# Surrogate-model predictions for known or invented materials (not calculations)

With ML-hybrid DFT (HSE06), we obtain for the (201) facet of magnesium tantalum oxide MgTa₂O₆ in P4₂/mnm (from the bulk band edges) an ionization potential of 8.34 eV.

With ML-r2SCAN+rVV10, we obtain for the (110) facet of Cu₂La₈Mg₅Se₁₂Te₆ in Fd3̄m (from the bulk band edges) an ionization potential of 5.30 eV.

With ML-hybrid DFT (HSE06), we obtain for the (11̄0) facet of Al₂AsRb₂S₁₀Sb₃ in P1 (from the bulk band edges) an ionization potential of 5.95 eV.

With ML-hybrid DFT (HSE06), we obtain for the (010) facet of high-temperature BaGeO₃ (from the bulk band edges) an ionization potential of 7.05 eV.

With ML-r2SCAN+rVV10, we obtain for the (001) facet of AgCdInMg₆Te₉ in P1̄ (from the bulk band edges) an ionization potential of 5.87 eV.

With ML-hybrid DFT (HSE06), we obtain for the (10-10) surface of NiU2O6 in P321 (from the bulk band edges) an ionization potential of 6.65 eV.

With ML-r2SCAN+U, we obtain for the (100) facet of iron tungsten molybdenum oxide Fe₂W₂MoO₁₂ in P1̄ (from the bulk band edges) an ionization potential of 8.39 eV.

With ML-r2SCAN+rVV10, we obtain for the (010) facet of barium gold magnesium sulfide BaAu₂MgS₄ in C222₁ (from the bulk band edges) an ionization potential of 4.84 eV.